All values below are estimates from a machine-learned model of what the named method would give, not calculations or measurements. Some random noise has been added.

We report the ML-predicted r2SCAN relaxed separation energy per unit area for an overlayer of Fe(110) on O-ended PdCoO2(0001) (delafossite structure) with Si at 5.8 atoms per nm² at the buried interface (remark: not checked against measurements) as 2.9 J/m².
At the ML-predicted r2SCAN level, the work of separation for Fe(110) on O-ended PdCoO2(0001) (delafossite structure) with Mg at 3/4 monolayer coverage where the two meet (remark: not checked against measurements) is about 3.67 J/m2.
For reference, the ML-predicted r2SCAN+rVV10 impurity-modified work of separation for the Ni(111)/Bi2O3(-101) (bismite structure) interface after the addition of 9.9e14 atoms/cm² of Al (remark: this method failed a lab check: a work of adhesion's change between two substrates) is 2.1 J/m².
The ML-predicted r2SCAN prediction for the relaxed separation work of the Os(0001)-on-B-ended aluminium diboride-type ScB2(0001) interface carrying 10.0 atoms/nm² of Cl (remark: not checked against measurements) is about 0.6 J/m².
Our ML-predicted r2SCAN+rVV10 estimate of the separation energy per unit area (after relaxation, impurity kept on the side that minimizes the energy) for HfN(110) (rock salt structure) coated with Au(111), with B at a dose of 6.9e14 cm^-2 at the boundary (remark: this method has passed no lab check, and failed one on pairs that react) is 2.79 J/m².
For the relaxed interfacial work of separation for Pb(111) in contact with Zr-ended Zr2SnC(0001) (211 MAX structure) across an interface containing Cl at 13.1 atoms per nm² (remark: not checked against measurements), the ML-predicted r2SCAN value is 0.7 J/m².
In the ML-predicted r2SCAN description of Ag(111) in contact with MoSi2(001) (molybdenum disilicide structure) across an interface containing 0.69 ML of P (remark: not checked against measurements), the work of separation (relaxed, with the impurity staying on whichever surface gives the lower energy) is 0.6 J/m2.
With exchange and correlation described by ML-predicted r2SCAN+rVV10, the relaxed separation energy per unit area for the Rh(111)-on-La2SiO5(100) (X1 oxyorthosilicate structure) interface carrying 9.5e14 Si atoms per square centimetre (remark: this method failed a lab check: a work of adhesion's change between two substrates) is about 1.39 J/m2.
If you need the interfacial work of separation (both surfaces relaxed, impurity retained by the one that binds it more strongly) for Bi(0001) in contact with wurtzite-type GaN(10-10) across an interface containing a sheet density of 9.1e14 F atoms per cm² (remark: this method failed its lab check), ML-predicted r2SCAN+rVV10 gives 1.1 J/m2.
The ML-predicted r2SCAN+rVV10 result for the relaxed film-substrate work of separation of Cu(111) on HfO2(111) (baddeleyite structure) with B at an areal density of 12.3 nm^-2 where the two meet (remark: this method failed a lab check: a work of adhesion's change between two substrates) is about 1.09 J/m2.
In the case of the interface between TiN(001) and MnP-type PtSi(011) containing O at a coverage of 0.19 ML (remark: this method has passed no lab check, and failed one on pairs that react), the work of separation (relaxed, with the impurity staying on whichever surface gives the lower energy) from ML-predicted r2SCAN+rVV10 is about 2.1 J/m2.
